Estimated by a model fitted to DFT

LiTaO3, -2 state of interstitial S atoms, rhombohedral | ML-HSE06 | activation energy for migration 1.12 eV
AlAs (F-43m), +4 state of Mo interstitial, zinc-blende | ML-estimated r2SCAN | hopping barrier for long-range diffusion 1.78 eV
GaAs (F-43m), vacancy-mediated O_As (V_As partner) with charge 0, zinc-blende | estimated HSE06 | migration barrier 2.54 eV
SiO2 (P3221), P_O-V_O pair [-1], α-quartz | estimated HSE06 | migration barrier 4.98 eV
CdTe (F-43m), Co in interstitial configuration in the 0 charge state, zinc-blende | surrogate HSE06 | kinetic barrier to long-range diffusion 0.35 eV
SiC (P63mc), P(i)(+1), 4H | estimated r2SCAN | energy barrier for diffusion (excluding formation) 1.61 eV
In2O3 (Ia-3), -2 state of Ta on In moving with a neighbouring V_In, bixbyite | ML-predicted r2SCAN | migration barrier 2.91 eV
CaF2 (Fm-3m), interstitial Pd diffusion, fluorite-type, charge +1 | ML-HSE06 | migration barrier 1.5 eV
In0.5Ga0.5As, with In and Ga in alternate (001) planes (the real alloy is mostly random), Ru(i) with charge 0 | estimated r2SCAN | migration barrier 0.59 eV
tetragonal ZrO2, interstitial Mn atom with charge +3 | surrogate r2SCAN | diffusion barrier 1.95 eV
InGaZnO4 (P2/m), Sr(i) with charge +2, ordered crystalline | ML-predicted HSE06 | energy barrier for diffusion (excluding formation) 1.22 eV
Ge (Fd-3m), Sb_int carrying total charge +2, diamond-cubic | estimated HSE06 | migration energy 1.2 eV
zinc-blende InP, W_int carrying total charge +1 | ML-r2SCAN | migration energy 1.02 eV
Al2O3 (C2/m), interstitial Ni in charge state +1, θ-phase | ML-HSE06 | activation energy for migration 0.14 eV
Y3Al5O12, Sb(i), q = +1, garnet | ML-predicted r2SCAN | migration enthalpy 0.79 eV
YOF (R-3m), migration of interstitial Mn, rhombohedral, charge +3 | estimated HSE06 | rate-limiting migration barrier 2.14 eV
HfO2, Sc_int carrying total charge +3, polar orthorhombic | surrogate r2SCAN | hopping barrier for long-range diffusion 2.38 eV
GaSb, Ni_Ga bound to a nearest-neighbour Ga vacancy in the 0 charge state, zinc-blende | ML-predicted HSE06 | migration barrier 1.46 eV
bulk 2H-MoS2, interstitial P atoms carrying total charge -1 | ML-predicted HSE06 | energy barrier for diffusion (excluding formation) 1 eV
WSe2 (P63/mmc), Sc migration by the interstitial mechanism, bulk 2H, charge +3 | ML-r2SCAN | long-range migration barrier 1.41 eV
rutile TiO2, +4 state of mobile interstitial Mn | estimated HSE06 | long-range migration barrier 1.14 eV
ZnTe, Pd on interstitial sites in the 0 charge state, zinc-blende | ML-r2SCAN | migration energy 0.37 eV
ZnO, interstitial Mn atom carrying total charge +1, wurtzite | ML-predicted r2SCAN | migration enthalpy 0.71 eV
C (Fd-3m), Hf on interstitial sites carrying total charge +4, diamond-cubic | ML-r2SCAN | activation energy for migration 2.62 eV